Rough figures, taken from calculations and perturbed at random

Q: What does approximate HSE06 give for Mg on Si's site next to O on C's site in 4H-SiC (space group P63mc)?
A: The Fermi-level-dependent binding energy at mid-gap is 3.95 eV.

Q: What does approximate HSE06 give for Ga substituting for Sn and Ga occupying one Sn site on neighbouring sites in α-SnO (space group P4/nmm)?
A: The binding energy evaluated at the conduction band's bottom is 0.1 eV.

Q: What does approximate HSE06 give for C replacing an Al atom paired with interstitial O in α-Al2O3?
A: The charge-conserving binding energy for C_Al(+1) + O_i(0) → C_Al–O_i(+1) is 0.63 eV.

Task: estimate the approximate HSE06 result for one Zr atom in place of a host Si atom paired with substitutional C on the O site at nearest-neighbour distance in α-quartz SiO2.
Answer: binding energy of the neutral pair -0.61 eV

Q: What does approximate HSE06 give for a nearest-neighbor pair of Si in place of one Hf atom and a Ca atom occupying a Hf site in monoclinic HfO2 (space group P21/c) (remark: some electrons of Ca_Hf–Si_Hf(-3) may be the host's own; some electrons of Ca_Hf–Si_Hf(-4) may be the host's own; Ca_Hf–Si_Hf(-4) may not be converged)?
A: The thermodynamic charge transition level (-3/-4) from the valence band is 5.29 eV.

Q: What does approximate HSE06 give for one Y atom in place of a host Zr atom immediately neighbouring a single N atom replacing O in HfZrO4 (space group Pc) (an ordered alloy)?
A: The thermodynamic +1/0 level above the valence band is 2.22 eV.

Q: What does approximate HSE06 give for a complex of a Hf_La substitution and a vacancy on the oxygen site in hexagonal La2O3 (space group P-3m1)?
A: The equilibrium binding energy at mid-gap is 0.58 eV.

Task: estimate the approximate HSE06 result for a single Cl atom replacing O and the F-on-O substitution side by side in monoclinic Ga2O3 (remark: the host may rearrange around Cl_O–F_O(0); at or just beyond a band edge in HSE06).
Answer: ε(+2/0) referenced to the valence band edge 4.25 eV